Machine-learning estimates for possibly hypothetical materials (not simulated directly):

| formula | method | remark | result |
|---|---|---|---|
| cubic PbTiO3 (100)/cubic GeTe (110) heterostructure, coincidence cell 3 | ML-r²SCAN+rVV10 with HSE06 band edges | - | ΔEv (PbTiO3 relative to GeTe) -2.11 eV |
| wolframite-type InNbO4 (110)/cubic PtP2 (110) heterostructure, coincidence cell 2 | ML-r²SCAN+rVV10 with HSE06 band edges | - | ΔEv (InNbO4 relative to PtP2) -2.77 eV |
| orthorhombic Gd3NbO7 (100)/rhombohedral TlBiS2 (10-14) heterostructure | ML-r²SCAN+rVV10 with HSE06 band edges | 4f levels left out | ΔEv (Gd3NbO7 relative to TlBiS2) -2.65 eV |
| hexagonal WSe2 (0001)/cubic Ge (110) heterostructure, coincidence cell 4 | ML-r²SCAN+rVV10 with HSE06 band edges | - | ΔEv (WSe2 relative to Ge) -0.58 eV |
| I-4 ZnGa2Te4(100) on F-43m AlAs(110) | ML-r²SCAN+rVV10 with HSE06 band edges | - | ΔEv (ZnGa2Te4 relative to AlAs) 0.25 eV |
| trigonal SrZn2P2 (10-11)/rhombohedral La4Ti3O12 (01-12) heterostructure | ML-r²SCAN+rVV10 with HSE06 band edges | - | ΔEv (SrZn2P2 relative to La4Ti3O12) 3.20 eV |
| cubic NaBr (110)/tetragonal AlGaAs2 (100) [zincblende (110)] heterostructure, coincidence cell 2 | ML-r²SCAN+rVV10 with HSE06 band edges | - | ΔEv (NaBr relative to AlGaAs2) -3.21 eV |
| F-43m InP(111)B on P-3m1 Mg3Sb2(01-11), fit 3 | ML-r²SCAN+rVV10 with HSE06 band edges | - | ΔEv (InP relative to Mg3Sb2) -0.66 eV |
| cubic GaAs (110)/kesterite-type Cu2ZnSnS4 (100) heterostructure | ML-r²SCAN+rVV10 with HSE06 band edges | - | ΔEv (GaAs relative to Cu2ZnSnS4) 0.39 eV |
| cubic Ge (100)/tetragonal Ca4Sb2O (001) heterostructure | ML-r²SCAN+rVV10 with HSE06 band edges | - | ΔEv (Ge relative to Ca4Sb2O) 0.72 eV |
| rhombohedral BaSnF6 (10-10)/tetragonal GeO2 (100) heterostructure | ML-r²SCAN+rVV10 with HSE06 band edges | - | ΔEv (BaSnF6 relative to GeO2) -2.54 eV |
| Pm-3m ScF3(110) on P42/mnm SnO2(110), fit 2 | ML-r²SCAN+rVV10 with HSE06 band edges | - | ΔEv (ScF3 relative to SnO2) -2.70 eV |